Learned estimates of DFT results for materials that may not exist:

LaTe in contact with Ga2AsP(001) by ML-r2SCAN with HSE06 band edges (remark: this method failed a lab check) => barrier height ΦBn 1.0 eV
TiCu2Al in contact with AlP(001) by ML-r2SCAN with HSE06 band edges (remark: this method failed a lab check) => barrier height ΦBn 0.5 eV
Re in contact with Si(001) by ML-r2SCAN with HSE06 band edges (remark: this method failed a lab check) => barrier height ΦBn 0.5 eV
Yb in contact with AlGaN2(10-10) by ML-r2SCAN with HSE06 band edges (remark: this method failed a lab check) => barrier height ΦBn 1.9 eV
LuB2 in contact with SiGe(001) by ML-r2SCAN with HSE06 band edges (remark: this method failed a lab check) => barrier height ΦBn 0.5 eV
CoAl in contact with c-BN(001) by ML-r2SCAN with HSE06 band edges (remark: this method failed a lab check) => barrier height ΦBn 2.9 eV
PdAs2 in contact with SiGe(001) by ML-r2SCAN with HSE06 band edges (remark: this method failed a lab check) => barrier height ΦBn 0.8 eV
ZrC in contact with diamond(001) by ML-r2SCAN with HSE06 band edges (remark: this method failed a lab check) => barrier height ΦBn 4.1 eV
VB2 in contact with Si(001) by ML-r2SCAN with HSE06 band edges (remark: this method failed a lab check) => barrier height ΦBn 0.5 eV
Ta3Sn in contact with ZnO(000-1) by ML-r2SCAN with HSE06 band edges (remark: this method failed a lab check) => barrier height ΦBn 0.2 eV
W5Si3 in contact with 6H-SiC(000-1) by ML-r2SCAN with HSE06 band edges (remark: this method failed a lab check) => barrier height ΦBn 1.2 eV
Mo3S4 on SiGe(001) by ML-r2SCAN with HSE06 band edges (remark: this method failed a lab check) => barrier height ΦBn 0.6 eV
RhPb in contact with Si(110), with interfacial Al by ML-r2SCAN with HSE06 band edges (remark: this method failed a lab check) => barrier height ΦBn 0.6 eV
Ti5Sn3 on N-terminated diamond(110) by ML-r2SCAN with HSE06 band edges (remark: this method failed a lab check) => barrier height ΦBn 2.6 eV
ZrMo2 in contact with ZnS(001) by ML-r2SCAN with HSE06 band edges (remark: this method failed a lab check) => barrier height ΦBn 1.0 eV
RhAs in contact with Si(110) by ML-r2SCAN with HSE06 band edges (remark: this method failed a lab check) => barrier height ΦBn 0.6 eV